Estimated by a model fitted to DFT

monoclinic hafnium dioxide in P2_1/c, #14, Te(i) diffusion, neutral charge state / ML-predicted r2SCAN / migration barrier: 1.89 eV